Throughout this document, values are a machine-learned model's estimates of what the named functional would produce, not calculations or measurements. Some random noise has been added.

At the ML-HSE level, the interstitial-to-cluster binding energy for cobalt at an interstitial site attached to the AsV complex in diamond-cubic germanium (remark: all defects neutral) is 3.6 eV.
This section concerns a defect pair of a substitutional calcium impurity at the silicon site and a substitutional oxygen impurity at the germanium site in zinc blende Si0.5Ge0.5 (an ordered alloy), whose complex binding energy (energy cost of separating the pair) for neutral defects in ML-HSE is 3.5 eV.
If ML-HSE is used for the defect in diamond-cubic Ge (Fd-3m) made by adding cobalt at an interstitial site to a monovacancy with one Be substituted in its first shell, the resulting neutral-interstitial binding energy is 3.08 eV.
This section concerns interstitial copper attached to a vacancy with four Mg on neighbouring lattice sites in Si-I, whose trap binding energy (last interstitial only, all species neutral, positive if trapped) in ML-HSE is 2.1 eV.
The table lists the ML-HSE incremental interstitial binding energy for an interstitial fluorine atom held at the vacancy-dopant cluster Ge3V in Si-I (remark: all defects neutral) as about 2.93 eV.
For reference, the ML-HSE binding energy (positive if they attract) (between neutral defects) for a sodium–zinc defect pair (Na_Si–Zn_Si) in zinc-blende Si0.5Ge0.5 (ordered mixed crystal) is 0.80 eV.
The ML-HSE functional places the binding energy Eb (neutral defects, isolated defects minus complex) for a vanadium-for-germanium substitution next to a silver-for-silicon substitution in zinc blende SiGe (an ordered alloy) at 1.4 eV.
The ML-HSE number for the E_bind for neutral defects (positive means attraction) of a substitutional Hf dopant neighboring an interstitial N atom in diamond-cubic germanium (Fd-3m, no. 227) is 2.36 eV.
According to ML-HSE, the interstitial trapping energy for the defect in diamond-cubic germanium (Fd3̄m) made by adding a single chromium interstitial to a vacancy whose nearest neighbours include four Se (remark: all defects neutral) equals 1.42 eV.
ML-HSE predicts the pair binding energy (isolated defects minus complex) for neutral defects for a defect pair of a substitutional tantalum dopant and a substitutional aluminum dopant (Ta_Si–Al_Si) in Si to be 0.6 eV.
With exchange and correlation described by ML-HSE, the binding energy of the complex (positive means attraction) for neutral pair from neutral constituents for C(Ge)–Bi(Ge) in germanium is 0.5 eV.
The ML-HSE functional places the pair binding energy (> 0 is attractive) for neutral pair from neutral constituents for S at a substitutional site paired with interstitial Cu in diamond cubic Si (Fd-3m) at 0.3 eV.
Q: What is the ML-HSE complex binding energy (neutral defects, energy released on pairing) for the Ru–Ru complex (Ru_Ge–Ru_i) in zinc-blende Si0.5Ge0.5 (ordered alloy)? A: 1.7 eV.
The ML-HSE binding energy of the added interstitial for a vacancy decorated with three S on adjacent substitutional sites in α-Ge with an interstitial fluorine atom attached (remark: all defects neutral) is about 1.8 eV.
The ML-HSE prediction for the pair binding energy (energy cost of separating the pair) for neutral defects of Mn_i–Sc_Ge in zinc-blende Si0.5Ge0.5 (compositionally ordered alloy) is 1.5 eV.
As for a pair made of substitutional H and interstitial C in diamond-cubic Ge (Fd3̄m), the binding energy (positive if they attract) (between neutral defects) with ML-HSE comes out at 2.83 eV.
Using ML-HSE, we find that the incremental interstitial binding energy for the complex formed when an extra lithium atom between lattice sites joins a vacancy decorated with two Ge on adjacent substitutional sites in diamond cubic Si (Fd-3m) (remark: all defects neutral) is about 1.6 eV.
The binding energy (positive if they attract) (between neutral defects) that ML-HSE assigns to Sn on Si's site next to Zr on Si's site in diamond cubic Si (Fd-3m) is about 0.7 eV.
